## Na2Np(PO4)2 [P-3]
ML-r²SCAN+U results
magnetisation: 0.191 T